Surrogate-model predictions

HfO2 (Pca21), S on O's site next to Y on Hf's site by estimated HSE06 → binding energy ((S_O–Y_Hf)′′ formed from S_O′ + Y_Hf′, isolated defects minus complex) 0.03 eV
wurtzite GaN (P63mc), Al on Ga's site next to interstitial Na by surrogate HSE06 → binding energy ((Al_Ga–Na_i)^{•} formed from Al_Ga^{×} + Na_i^{•}, isolated defects minus complex) 0 eV
monoclinic Ga2O3, carbon-for-oxygen substitution paired with a phosphorus-for-gallium substitution by estimated HSE06 → binding energy (neutral defects, isolated defects minus complex) 2.62 eV
4H-SiC (P63mc), Li on C's site next to interstitial F by surrogate HSE06 → binding energy ((Li_C–F_i)^{••} formed from Li_C^{•} + F_i^{•}, isolated defects minus complex) 2.74 eV
α-Al2O3 (R-3c), Fe on Al's site next to Ge on Al's site by surrogate HSE06 → binding energy ((Fe_Al–Ge_Al)^{••} formed from Fe_Al^{•} + Ge_Al^{•}, isolated defects minus complex) -0.41 eV
diamond cubic Si (Fd-3m), Se on Si's site next to interstitial vanadium (V, which isn't a vacancy) by estimated HSE06 → binding energy (neutral defects, isolated defects minus complex) 1.23 eV